Estimates for ideal, clean interfaces

{"compound": "tetragonal ditantalum silicide (112) deposited on tetragonal tellurium dioxide (101)", "method": "estimated r2SCAN+rVV10", "remark": "this method failed a lab check: work of separation", "work of separation [J/m²]": 3.79}
{"compound": "tetragonal barium calcium tungstate (101) deposited on trigonal tin diselenide (0001)", "method": "estimated r2SCAN+rVV10", "work of separation [J/m²]": 0.51}
{"compound": "diniobium carbide (011̄1) (anti-CdI2 structure) covered by lithium (110)", "method": "estimated r2SCAN+rVV10", "remark": "this method has passed no lab check, and failed one on pairs that react", "work of separation [J/m²]": 1.98}
{"compound": "hexagonal molybdenum mononitride (112̄0) deposited on hexagonal dihafnium sulfide (0001)", "method": "estimated r2SCAN+rVV10", "work of separation [J/m²]": 4.66}
{"compound": "tetragonal molybdenum disilicide (001) deposited on zinc-blende zinc telluride (110)", "method": "estimated r2SCAN+rVV10", "remark": "this method failed a lab check: work of separation", "work of separation [J/m²]": 0.91}
{"compound": "cubic LaCd (111) deposited on hexagonal beryllium oxide (0001)B", "method": "estimated r2SCAN+rVV10", "remark": "this method failed a lab check: work of separation", "work of separation [J/m²]": 1.91}
{"compound": "cubic lanthanum nitride (100) deposited on hexagonal boron nitride (0001)", "method": "estimated r2SCAN+rVV10", "work of separation [J/m²]": 0.42}
{"compound": "Ta-terminated ditantalum nitride (101̄1) (ε-Fe2N structure) covered by CuPd (110)", "method": "estimated r2SCAN+rVV10", "remark": "this method has passed no lab check, and failed one on pairs that react", "work of separation [J/m²]": 4.47}
{"compound": "orthorhombic Zr₂Se (100) deposited on hexagonal scandium diboride (112̄0)", "method": "estimated r2SCAN+rVV10", "work of separation [J/m²]": 2.42}
{"compound": "CsCl-type SmRh (100) deposited on fcc aluminum (100)", "method": "estimated r2SCAN+rVV10", "work of separation [J/m²]": 4.23}
{"compound": "Immm V3B4(110) on I-4 Ni3P(110)", "method": "estimated r2SCAN+rVV10", "work of separation [J/m²]": 4.31}
{"compound": "Pm-3m NdCd(111) on P63mc GaN(0001)B", "method": "estimated r2SCAN+rVV10", "remark": "this method failed a lab check: work of separation", "work of separation [J/m²]": 3.35}
{"compound": "bcc tungsten (110) deposited on orthorhombic silver metasilicate (001)", "method": "estimated r2SCAN+rVV10", "remark": "this method failed a lab check: work of separation", "work of separation [J/m²]": 2.86}
{"compound": "monoclinic Ni₃Sn₄ (201̄) deposited on AlB2-type ThNi₂ (0001)", "method": "estimated r2SCAN+rVV10", "work of separation [J/m²]": 3.34}
{"compound": "Pm-3m TlCl(100) on Cmcm Ta3N5(110)", "method": "estimated r2SCAN+rVV10", "work of separation [J/m²]": 0.48}
{"compound": "I4/mmm BaO2(001) on I-42d CaGeN2(001)", "method": "estimated r2SCAN+rVV10", "work of separation [J/m²]": 1.03}
{"compound": "CsCl-type thorium monotelluride (110) deposited on orthorhombic lanthanum gallate (100)", "method": "estimated r2SCAN+rVV10", "remark": "this method failed a lab check: work of separation", "work of separation [J/m²]": 1.98}
{"compound": "Pm-3m TmAu(100) on P-4m2 HgCdTe2(100) [zincblende (110)]", "method": "estimated r2SCAN+rVV10", "remark": "this method failed a lab check: work of separation", "work of separation [J/m²]": 2.01}
{"compound": "orthorhombic V₃B₄ (110) deposited on orthorhombic Pb₂OClF (111)", "method": "estimated r2SCAN+rVV10", "remark": "this method failed a lab check: work of separation", "work of separation [J/m²]": 1.67}
{"compound": "Fm-3m SnF3(110) on F-43m CdSe(110)", "method": "estimated r2SCAN+rVV10", "work of separation [J/m²]": 0.33}
{"compound": "orthorhombic dicalcium germanide (001) deposited on orthorhombic potassium triselenide (010)", "method": "estimated r2SCAN+rVV10", "work of separation [J/m²]": 1.46}
{"compound": "trigonal tantalum hemicarbide (0001) deposited on cubic K₂Pt (111)", "method": "estimated r2SCAN+rVV10", "remark": "this method failed a lab check: work of separation", "work of separation [J/m²]": 2.08}
{"compound": "hexagonal SrIn₂P₂ (0001) deposited on spinel zinc thioaluminate (111)", "method": "estimated r2SCAN+rVV10", "work of separation [J/m²]": 1.32}
{"compound": "orthorhombic Y₄C₅ (010) deposited on rhombohedral NaInS₂ (101̄1)", "method": "estimated r2SCAN+rVV10", "remark": "this method failed a lab check: work of separation", "work of separation [J/m²]": 1.77}